Machine-learning estimates, not calculations

{"compound": "Pm-3m PrHg(110)/Fd-3m TiW(110) [bcc (110)] interface", "method": "ML-r2SCAN+rVV10", "work of interfacial separation [J/m²]": 2.6}
{"compound": "Pm-3m TiRe(111)/Pm-3m TiTc(110) interface", "method": "ML-r2SCAN+rVV10", "work of interfacial separation [J/m²]": 5}
{"compound": "P6₃/mmc Ta₂AlC(0001)/Pn-3m cuprous oxide (111) interface", "method": "ML-r2SCAN+rVV10", "remark": "this method failed a lab check: work of separation", "work of interfacial separation [J/m²]": 3.7}
{"compound": "Fm-3m germanium telluride (100)/P-42m AgIn₅Se₈(001) interface", "method": "ML-r2SCAN+rVV10", "work of interfacial separation [J/m²]": 0.4}